Machine-learning estimates, not calculations

According to ML-r2SCAN+rVV10, rhombohedral BaTiO3 (11-20) with a tetragonal Mn2Au (103) overlayer (remark: this method failed a lab check: work of separation) has a work of separation of 1.43 J m-2.

At the ML-r2SCAN+rVV10 level, body-centered tetragonal In (110) with a hexagonal TaSi2 (0001) overlayer shows a work of separation of 1.8 J m-2.

At the ML-r2SCAN+rVV10 level, Fm-3m Rb2PtCl6(110) on F-43m GaN(110) shows a work of separation of 0.38 J m-2.

At the ML-r2SCAN+rVV10 level, orthorhombic perovskite NaMgF3 (001) with a cubic Cu3Au (100) overlayer (remark: this method failed a lab check: work of separation) shows a work of separation of 0.54 J m-2.

At the ML-r2SCAN+rVV10 level, bcc Nb (110) with a monoclinic TaSe3 (001) overlayer shows a work of separation of 2.62 J m-2.

According to ML-r2SCAN+rVV10, P-31m CdAs2O6(10-11) on F-43m InSb(110) has a work of separation of 0.69 J m-2.

At the ML-r2SCAN+rVV10 level, spinel MgIn2S4 (100) with a rhombohedral MoB2 (10-14) overlayer (remark: this method failed a lab check: work of separation) shows a work of separation of 1.62 J m-2.

According to ML-r2SCAN+rVV10, orthorhombic perovskite NaMgF3 (001) with a TiSi2 (021) [Cmcm] overlayer (remark: this method failed a lab check: work of separation) has a work of separation of 0.39 J m-2.

According to ML-r2SCAN+rVV10, Sb(0001) on KTaO3(110) (cubic perovskite structure) (remark: this method failed a lab check: a work of adhesion's change between two substrates) has a work of separation of 0.29 J m-2.

According to ML-r2SCAN+rVV10, CsCl-type NdCd (111) with a bcc W (110) overlayer has a work of separation of 3.16 J m-2.

At the ML-r2SCAN+rVV10 level, rhombohedral RbTbS2 (0001) with a TiSi2 (001) [Fddd] overlayer (remark: this method failed a lab check: work of separation) shows a work of separation of 0.27 J m-2.

According to ML-r2SCAN+rVV10, a film of Au (111) on V-terminated V2AlC (0001) (remark: this method has passed no lab check, and failed one on pairs that react) has a work of separation of 4.22 J m-2.

At the ML-r2SCAN+rVV10 level, stannite Ag2ZnSnS4 (001) with an A15 Nb3Au (100) overlayer (remark: this method failed a lab check: work of separation) shows a work of separation of 3.1 J m-2.

At the ML-r2SCAN+rVV10 level, hexagonal PdTe (10-11) with an orthorhombic CaAg (010) overlayer shows a work of separation of 1.82 J m-2.

At the ML-r2SCAN+rVV10 level, cubic RuAl (111) with a hexagonal Ti5Si3 (0001) overlayer shows a work of separation of 6.16 J m-2.

According to ML-r2SCAN+rVV10, orthorhombic SiS2 (010) with a cubic SrSe (100) overlayer has a work of separation of 0.2 J m-2.

According to ML-r2SCAN+rVV10, orthorhombic GeSe (100) with a delafossite CuCrO2 (1-102) overlayer has a work of separation of 0.59 J m-2.

At the ML-r2SCAN+rVV10 level, P4/mmm FePt(001) on P-6m2 WN(10-12) shows a work of separation of 5.33 J m-2.

According to ML-r2SCAN+rVV10, orthorhombic Cd2GeAs4 (100) with a cubic AlP (111)B overlayer has a work of separation of 0.98 J m-2.

According to ML-r2SCAN+rVV10, tetragonal Cu2WS4 (001) with a cubic SrPd2 (110) overlayer (remark: this method failed a lab check: work of separation) has a work of separation of 1.31 J m-2.

According to ML-r2SCAN+rVV10, Fd-3m YRh2(111) on P6/mmm ScB2(0001) has a work of separation of 5.67 J m-2.

At the ML-r2SCAN+rVV10 level, a film of Cu (111) on BaO (110) (remark: this method failed a lab check: a work of adhesion's change between two substrates) shows a work of separation of 1.07 J m-2.

At the ML-r2SCAN+rVV10 level, cubic BaF2 (111) with a rhombohedral Bi (01-12) overlayer (remark: this method failed a lab check: work of separation) shows a work of separation of 0.2 J m-2.

According to ML-r2SCAN+rVV10, hexagonal TiB2 (0001) with a B2 ErMg (110) overlayer has a work of separation of 4.26 J m-2.